hexagonal La₂BeO₄ [P-6m2, #187] by ML-DFT-HSE06 -> predicted band gap 4.26 eV
monoclinic stannous monofluorophosphate (SnPO₃F) [P2₁/c, #14] by ML-DFT-HSE06 -> predicted band gap 4.50 eV